CoRhSb2 (space group #164) by ML-r²SCAN -> states at the Fermi level 0.490 per eV per atom
Ta4Mo3Pd (space group #47) by ML-r²SCAN -> interband ε2 (0.75 eV) 62
NiScMo3O8 (space group Cc), at 300 K by ML-r²SCAN+U -> four phonon percent of heat carrying phonons scattering 2.84
Mn5Cr5Si5Tc2Ru3 (space group #10) by ML-r²SCAN -> resistivity times mean free path 26.5 ×10⁻¹⁶ Ω m²
K2PbO3 (space group #36) by ML-r²SCAN -> largest longitudinal e 0.55 C/m²
Co3ZnGe3 (space group Pmmm) by ML-r²SCAN -> largest atomic moment 0.63 μB
NaSc2Ti2MnN6 (space group P-3m1) by ML-GGA-PBEsol -> Young's modulus 320 GPa
Sr2Ag6InGa (space group C2/m) by ML-r²SCAN -> width of hyperbolic range 0.000 eV
CdCoAs3O10 (space group Fddd) by ML-r²SCAN+U shifted to the HSE06 gap -> onset of direct absorption at 10 per μm 3.80 eV
AuTi6O12 (space group #12) by ML-r²SCAN -> Young's modulus 134 GPa
SiNi2GeS8O4 (space group #11) by ML-r²SCAN -> vibrational free energy (100 K) 56.8 meV/atom
C6H8PdN10O2 (space group #41) by ML-r²SCAN+rVV10 shifted to the HSE06 gap -> efficiency of an ideal solar cell 0.5 μm thick by direct absorption 0.7 %
ScHf2CN2 (space group #129) by ML-r²SCAN -> interband ε2 (1 eV) 4.51
Fe3AsO6 (space group #148), T = 300 K by ML-r²SCAN+U -> heat capacity weighted anharmonic linewidth percent of frequency 2.72
Ru3ZnGaAl (space group P4mm) by ML-r²SCAN -> elastic constant (C66) 122.1 GPa
P21/m PbTi3O7(001) on P63/mmc Na3P(0001) by ML-r²SCAN+rVV10 with HSE06 band edges -> conduction offset (film less substrate) 0.07 eV